Estimates from a network trained on simulations for possibly hypothetical materials (not calculations)

- Ni3Sn4(100) (C2/m)/ZnS(110) (F-43m): ML-r2SCAN+rVV10 with HSE06 band edges (remark: this method failed a lab check) electron barrier 1.58 eV
- LaRu2(111) (Fd-3m)/Ge2Sb2Te5(0001) (P-3m1): ML-r2SCAN+rVV10 with HSE06 band edges (remark: this method failed a lab check) electron barrier 0.10 eV
- LaRh2(110) (Fd-3m)/AlSb(110) (F-43m): ML-r2SCAN+rVV10 with HSE06 band edges (remark: this method failed a lab check) electron barrier 1.01 eV
- CuSe2(010) (Pnnm)/InF3(10-14) (R-3c), fit 2: ML-r2SCAN+rVV10 with HSE06 band edges (remark: this method failed a lab check) electron barrier 1.75 eV
- MgPd(110) (Pm-3m)/CdS(11-20) (P63mc), fit 3: ML-r2SCAN+rVV10 with HSE06 band edges (remark: this method failed a lab check) electron barrier 0.09 eV
- Pt(100) (Fm-3m)/CaGa2As2(10-14) (R-3m): ML-r2SCAN+rVV10 with HSE06 band edges (remark: this method failed a lab check) electron barrier 0.78 eV
- P6/mmm YGa2(0001) on F-43m AlSb(110): ML-r2SCAN+rVV10 with HSE06 band edges (remark: this method failed a lab check) electron barrier 0.93 eV
- Fe4N(100) (Pm-3m)/Si3N4(10-10) (P63/m): ML-r2SCAN+rVV10 with HSE06 band edges (remark: this method failed a lab check) electron barrier 3.71 eV
- Zn(0001) (P63/mmc)/SrSi6N8(110) (Imm2), fit 2: ML-r2SCAN+rVV10 with HSE06 band edges (remark: this method failed a lab check) electron barrier 2.36 eV
- TiN(100) (Fm-3m)/InOF(011) (Fddd): ML-r2SCAN+rVV10 with HSE06 band edges (remark: this method failed a lab check) electron barrier -0.38 eV
- P6/mmm SrAg5(0001) on R-3c Al2O3(0001): ML-r2SCAN+rVV10 with HSE06 band edges (remark: this method failed a lab check) electron barrier 3.92 eV
- Ta(100) (Im-3m)/GaSb(110) (F-43m): ML-r2SCAN+rVV10 with HSE06 band edges (remark: this method failed a lab check) electron barrier 0.55 eV
- Hf3Si2(100) (P4/mbm)/TiO2(100) (P42/mnm): ML-r2SCAN+rVV10 with HSE06 band edges (remark: this method failed a lab check) electron barrier 0.47 eV
- Fd-3m LuRh2(111) on Pna21 BeSiN2(010): ML-r2SCAN+rVV10 with HSE06 band edges (remark: this method failed a lab check) electron barrier 3.45 eV
- Ca(111) (Fm-3m)/CaMg2N2(0001) (P-3m1): ML-r2SCAN+rVV10 with HSE06 band edges (remark: this method failed a lab check) electron barrier 1.64 eV
- ScNi2(100) (Fd-3m)/MnTe(0001) (P63/mmc): ML-r2SCAN+rVV10 with HSE06 band edges (remark: this method failed a lab check) electron barrier 0.77 eV
- MgPd(100) (Pm-3m)/GeTe(100) (Fm-3m): ML-r2SCAN+rVV10 with HSE06 band edges (remark: this method failed a lab check) electron barrier 0.37 eV
- TbHg(110) (Pm-3m)/PdF4(010) (Fdd2): ML-r2SCAN+rVV10 with HSE06 band edges (remark: this method failed a lab check; 4f levels left out) electron barrier 0.75 eV
- TbAs(100) (Fm-3m)/PbZrO3(001) (Pbam): ML-r2SCAN+rVV10 with HSE06 band edges (remark: this method failed a lab check; 4f levels left out) electron barrier 0.49 eV
- Im-3m Mo(111) on R-3c NdAlO3(01-12): ML-r2SCAN+rVV10 with HSE06 band edges (remark: this method failed a lab check; 4f levels left out) electron barrier 2.31 eV
- P63/mmc Zn(0001) on I-42m Zr3SnO8(001): ML-r2SCAN+rVV10 with HSE06 band edges (remark: this method failed a lab check) electron barrier 0.84 eV
- Mo2N(001) (I41/amd)/Ba2ZrO4(001) (I4/mmm): ML-r2SCAN+rVV10 with HSE06 band edges (remark: this method failed a lab check) electron barrier 0.56 eV
- Ta2N(0001) (P-31m)/Mg2Ge(111) (Fm-3m): ML-r2SCAN+rVV10 with HSE06 band edges (remark: this method failed a lab check) electron barrier -0.13 eV
- Ag(110) (Fm-3m)/SrTa2O6(100) (Pnma): ML-r2SCAN+rVV10 with HSE06 band edges (remark: this method failed a lab check) electron barrier 0.36 eV